Estimates from a network trained on simulations for possibly hypothetical materials (not simulated directly).

[ML-r2SCAN+rVV10] Li3LaO3 (lithium lanthanum oxide) [P21/c, #14], (100) surface: ionization potential = 4.36 eV
[ML-r2SCAN] YNbO4 [C2/c], (100) surface: ionization potential = 7.44 eV
[ML-r2SCAN] ordered Li0.5K2.5NbS4(001) [P-42m, #111]: ionization potential = 4.82 eV
[ML-r2SCAN+rVV10] CsCuO (cesium copper oxide) [Cmcm, #63], (110) surface: ionization potential = 1.65 eV
[ML-r2SCAN+rVV10] Rb2SbS4 [P21/m], (001) surface: ionization potential = 4.26 eV
[ML-r2SCAN] BeScAlTiO6(013) [P212121, #19]: ionization potential = 6.89 eV
[ML-r2SCAN] Ca2Al2SiO7(010) [Cc, #9]: ionization potential = 5.95 eV
[ML-r2SCAN+rVV10] Cd2AlTe3 [C2/m], (20-1) surface: ionization potential = 5.20 eV